Surrogate-model predictions

4H-SiC (space group P63mc), Mg on Si's site next to interstitial F / ML-HSE06 (remark: shallow levels aren't counted) / charge-state transition level (0/-) referenced to the VBM: 1 eV
α-Al2O3, zirconium-carbon pair (Zr(Al)–C(i)) / ML-HSE06 (remark: shallow levels aren't counted) / charge-state transition level (3+/2+) referenced to the VBM: 2.01 eV